Machine-learning estimates (not first-principles results).

monoclinic KUSiO$_{5}$ (C2/c) by ML-DFT-HSE06 => estimated band gap 3.98 eV
Co(0001) on a corundum-type In$_{2}$O$_{3}$(0001) substrate by ML-r²SCAN+rVV10 (remark: this method failed a lab check) => work of separation 1.44 J/m²
Rb2Pd3 (Immm) by ML-PBEsol with spin–orbit coupling => phonon-limited resistivity at 300 K 22.8 μΩ cm
tetragonal LaThBiTe(100) slab (P4/nmm) by ML-r²SCAN+rVV10 => work function 3.20 eV
SnBrF (Pnma) by ML-r²SCAN+rVV10 (remark: without LO-TO splitting) => highest zone-center phonon 350 cm⁻¹
orthorhombic Cs$_{7}$Na$_{7}$Hf$_{7}$TiSe$_{21}$S$_{2}$ (Cmm2), substitutional nitrogen on the selenium site by ML-r²SCAN+rVV10 with HSE06 band edges (remark: further charges may be stable) => transition level above valence band (0/-1) 0.49 eV
orthorhombic HgZn$_{3}$S$_{4}$(120) slab (Pmn2$_{1}$) by ML-DFT-r2SCAN => ionization energy 6.14 eV
CoBe2Si (I-4m2), (100) surface by ML-DFT-r2SCAN => surface energy 1.72 J/m²
monoclinic MgAlSiN$_{3}$(20$\bar{1}$) slab (Cc) by ML-DFT-r2SCAN => ionization energy 5.10 eV
tetragonal Sr$_{3}$Ca$_{2}$Ge$_{3}$Bi$_{2}$Pd$_{10}$ (P4mm), Pd/Sr site exchange, charge: 0 by ML-DFT-r2SCAN => energy to exchange two nearby atoms 2.51 eV
orthorhombic CoFe$_{2}$Se$_{2}$S (Pmmn), substitutional nitrogen on the sulfur site, growth conditions most conducive to defect formation by ML-r²SCAN+rVV10 with HSE06 band edges (remark: further charges may be stable) => formation energy with Fermi level in mid gap 2.25 eV
rhombohedral Cs$_{2}$TlCo$_{3}$H$_{12}$ (R$\bar{3}$m) by ML-DFT-r2SCAN => estimated band gap 0.05 eV
CuNp2O6 (P42/mnm), (110) surface by ML-r²SCAN+U+rVV10 => ionization energy 6.51 eV
In$_{0.75}$Al$_{0.25}$As/In$_{0.75}$Ga$_{0.25}$As interface, (110) orientation, at the in-plane lattice constant of GaSb by ML-HSE06 with spin–orbit coupling (remark: this method failed a lab check) => electron barrier from the first layer into the second -0.30 eV
Mo3W (Fm-3m), (210) surface by ML-r²SCAN+rVV10 => work function 4.25 eV
glassy Si-Mg-O-N (cation ratio Si:Mg = 57:43, N/(N+O) = 0.4) by an ML model of a learned potential => density 2.79 g/cm³